| compound | functional | electron Schottky barrier [eV] |
|---|---|---|
| TiAl(101) on YOF(0001) (rhombohedral oxyfluoride structure) | ML-r2SCAN+rVV10 with HSE06 band edges | 2.13 |